Values estimated by a neural network for materials that may not exist (not simulated directly).

[ML-r2SCAN+SOC] In2P4Sr3 [Pnnm, No. 58]: valence-band spin splitting = 0.0 meV
[ML-r2SCAN+SOC] Cs2ZnSn3S8 [P212121]: valence-band spin splitting = 0.1 meV
[ML-r2SCAN+SOC] BiK2Mg2Sb [P4mm, No. 99]: valence-band spin splitting = 0.0 meV
[ML-r2SCAN+SOC] Li8Mg3MnS8 [P21, No. 4]: valence-band spin splitting = 0.0 meV